Task: estimate the ML-HSE06+SOC result for the InAlP (In fraction 0.6875)/InAlAs (In fraction 0.0625) interface on GaSb(110) (remark: this method failed a lab check).
Answer: hole barrier from the first layer into the second -0.12 eV

Q: What does ML-DFT-r2SCAN give for Hf6Al2O (space group Fm-3m)?
A: The shear modulus is 52 GPa.

Task: estimate the ML-DFT-r2SCAN result for hexagonal ScFe6In2Sn4 (space group P6/mmm, hexagonal).
Answer: predicted band gap 0.00 eV

Task: estimate the ML-BEEF-vdW, on RPBE's structures result for the hexagonal PtGe (10-10) surface (space group P6_3/mmc, hexagonal).
Answer: adsorption energy of OOH by BEEF-vdW 3.29 eV

Q: What does ML-r2SCAN+rVV10 with HSE06 band edges give for ML WSSe (Se side down) contacted by Sb (0001) (remark: this method failed a lab check)?
A: The electron barrier is 0.78 eV.

Task: estimate the ML-r2SCAN with HSE06's shift result for amorphous Ge35S47Te18 (remark: a learned potential made the glass; this method failed a lab check).
Answer: predicted Tauc gap 1.19 eV

Q: What does ML-DFT-r2SCAN give for the monoclinic CaIr2Be2 (11-2) surface (space group C2/m, monoclinic)?
A: The work function is 3.99 eV.

Q: What does ML-HSEsol give for monoclinic Au3Na2O2Cl4 (space group C2/m, monoclinic) (remark: without LO-TO splitting)?
A: The top optical phonon is 745 cm⁻¹.